Machine-learning estimates, not calculations

{"formula": "α-quartz GeO2", "case": "interstitial C paired with P substituting for O at nearest-neighbour distance", "xc": "estimated HSE06", "charge-conserving binding energy for P_O(-1) + C_i(+1) → P_O–C_i(0) [eV]": 2.52}